crystal	symmetry	system	method	predicted gap at face [eV]
Ac2ScRhO6	P21/c	(001) face	ML-DFT-r2SCAN	1.15